formula; space group; method; predicted energy band gap [eV]
Ti2PtB3; P-3m1; ML-DFT-r2SCAN; 0.00
monoclinic Cs3Mo2O8; C2/c; ML-r²SCAN+U; 1.54
monoclinic CsHf4O7P; Cm; ML-DFT-r2SCAN; 2.29
orthorhombic C10H12AgF4N2SbO3; Cmme; ML-r²SCAN+rVV10; 2.59